# Estimates from a network trained on simulations for possibly hypothetical materials (not calculations)

[ML-HSE06 with spin–orbit coupling] InGaAs (In content 12.5%)/SiGe (Ge content 25%) heterostructure on GaAs(001) (remark: this method failed a lab check): valence band offset ΔEv (positive if lower in Si₀.₇₅Ge₀.₂₅) = 0.01 eV
[ML-r2SCAN] Ba₂CuO₂I [No. 11], (201̄) surface plane: E_vac − E_VBM = 3.92 eV
[ML-r2SCAN+rVV10 with HSE06 band edges] hexagonal molybdenum disulfide (0001) on a ScAlN₂(100) [wurtzite (11-20)] substrate, fit 2: valence band offset ΔEv (positive if lower in ScAlN₂) = -0.30 eV
[ML-r2SCAN] Y₃RhIr₂Zn₂Si [No. 38]: Drude plasma frequency = 3.26 eV
[ML-r2SCAN] HfVInN [No. 186], neutral Va_{N} defect, nitrogen chemical potential at its upper limit: formation energy E_f = 3.91 eV
[ML-r2SCAN+U and HSE06] Ca₈BiMo₁₅O₃₂ [No. 12]: high-frequency dielectric constant = 4.66
[ML-r2SCAN] ZnRuRhIr [No. 47]: Drude plasma frequency = 6.14 eV
[ML-r2SCAN] Ca₂Gd₂Ag₂As₃O₁₀ [No. 76] (remark: without LO-TO splitting): top zone-centre optical mode = 761 cm⁻¹
[ML-HSE06] iron(II) aluminate spinel, Auᵢ defect (remark: further charges may be stable): (+/0) level relative to the valence band maximum = 2.78 eV
[ML-r2SCAN] BaIIrAs₂ [No. 119]: ΔHf = -0.87 eV/atom
[ML-r2SCAN] CaLa in contact with a-HfO₂ (remark: a learned potential made the glass): unrelaxed work of adhesion = 2.99 J/m^2
[ML-r2SCAN] Be₁₅AlSb₅O₂₈ [No. 2]: ΔHf = -2.48 eV/atom
[ML-r2SCAN with HSE06 band edges] CaMgSi [Pnma], Li on Ca's site, in the growth that favours it most (remark: further charges may be stable): formation energy with the Fermi level at midgap = 0.23 eV
[ML-r2SCAN+rVV10] La₈H₈ClNO₆ [No. 2]: effective hole mass = 4.1 m₀
[ML-r2SCAN+rVV10] Ba7Ge2Te3 [C2/m], (601) surface: E_vac − E_VBM = 2.57 eV
[ML-r2SCAN+rVV10] platinum(100)/single-layer arsenene junction: rigid work of separation = 2.29 J/m^2
[ML-r2SCAN] Mo3CrC3 [Pmmn], (010) surface: E_vac − EF = 4.22 eV
[ML-r2SCAN+rVV10] Si₂₆.₃Al₁₆.₈O₁₅.₄N₄₁.₆ glass (remark: a learned potential made the glass): volumetric mass density = 3.02 g/cm³
[ML-r2SCAN] KSrF₃ [No. 161]: B0 = 38.0 GPa
[ML-HSE06] SrInF5 [Cm], F vacancy (remark: further charges may be stable): (0/-) level relative to the valence band maximum = 5.58 eV
[ML-r2SCAN0] Dy₃FeO₆ [No. 36] (remark: without LO-TO splitting): top zone-centre optical mode = 686 cm⁻¹
[ML-r2SCAN+rVV10] Pbam Pb3O4(100) on F-43m BAs(110) (remark: this method failed a lab check): work per unit area to separate the interface into two free surfaces = 1.69 J/m^2
[ML-r2SCAN+rVV10] C38H32As2 [C2]: me* = 4.4 m₀
[ML-r2SCAN] NaAsTeO₆ [No. 163]: B0 = 70 GPa